Estimates, from a fitted model

Columns: ML-estimated lattice parameter c [nm]; ML-estimated modulus of rigidity [GPa]; ML-estimated Vickers hardness H_V [HV]; ML-estimated highest phonon frequency [cm⁻¹]
BaMg2FeH8 (P-3m1): 0.745 35 397 1800
In0.8Pb0.2 (I4/mmm): 0.712 6.1 32.4 100
ZnCaCl$_{4}$ (I4$_{1}$/a, tetragonal): 1.283 11 81 300
Zn$_{2}$NiBa$_{2}$As$_{2}$O$_{2}$ (I4/mmm, tetragonal): 2.055 38 478 420
IrNdSr$_{3}$O$_{6}$ (R$\bar{3}$c, rhombohedral): 1.202 56 740 620
CoBaSbF (P4/nmm, tetragonal): 0.918 29 336 290
Bi$_{2}$InBrO$_{4}$ (P4/mmm, tetragonal): 0.885 35 291 540
Y$_{0.15}$Lu$_{0.85}$MnO$_{3}$ (P6$_{3}$cm, hexagonal): 1.187 76 1466 720